# Estimates from a network trained on simulations (not simulated directly)

| compound | space group | system | theory | remark | result |
|---|---|---|---|---|---|
| Zr₂Cu₃NiPt₂ | P3m1 | - | ML-DFT-r2SCAN | - | unscreened Drude ħω_p 3.82 eV |
| La₄N₂Te₃ | Amm2 | - | ML-r²SCAN+rVV10 and r²SCAN | - | electron Fröhlich coupling constant 1.35 |
| Na₃PuO₄ | Cmmm | - | ML-DFT-HSE06 | - | estimated smallest direct band-gap energy E_g,dir 3.29 eV |
| CsNi(CN)₂Br | I4/mmm | - | ML-DFT-r2SCAN | - | equivalent Debye temperature for the first phonon frequency moment 796 K |
| Y3Ni4In4 | I-43m | - | ML-DFT-r2SCAN | - | optical absorption per unit volume of a small spherical particle in water between 400 and 700 nm 17.1 μm²/μm³ |
| CeNiP | P6₃/mmc | - | ML-DFT-r2SCAN | probably metallic, and in good metals electrons carry most of the heat | theoretical minimum κ_L 0.91 W/m-K |
| CaTiRuO₆ | P3̄ | temperature: 300 K | ML-DFT-r2SCAN | - | four-phonon share of heat-carrying phonon scattering in per cent 7.5 |
| LaBiSe3 | P21/c | - | ML-r²SCAN+rVV10 | - | m_e* (DOS) 1.50 mₑ |
| Sr4Ca4SiSnTe4 | C2 | at 300 K | ML-DFT-r2SCAN | - | heat-capacity-weighted anharmonic phonon linewidth as a percentage of frequency 1.73 |
| CuBS3 | P21/c | - | ML-DFT-r2SCAN | - | band gap E_g neglecting spin-orbit coupling (r2SCAN) 0.75 eV |
| Lu₂Co₃Ir | P6₃/mmc | - | ML-DFT-r2SCAN | - | estimated E_g^SOC 0.00 eV |
| BeCo3O6 | Cmmm | - | ML-r²SCAN+U | - | figure of merit ρ_0λ 45.9 ×10⁻¹⁶ Ω m² |